Estimated by a model fitted to DFT

Im-3m K(100) on Pm-3m TmMg(100) by ML-estimated r²SCAN+rVV10 => interfacial work of separation 0.73 J/m^2